Estimates for ideal, clean interfaces

When the cubic Ag (111)/cubic Cs2TeCl6 (111) interface is calculated with estimated r2SCAN+rVV10 (remark: this method failed a lab check: work of separation), the work of separation per unit area is 0.35 J m-2.
When the cubic Al (100)/rhombohedral Sr3P2O8 (0001) interface is calculated with estimated r2SCAN+rVV10 (remark: this method failed a lab check: work of separation), the work of separation per unit area is 0.33 J m-2.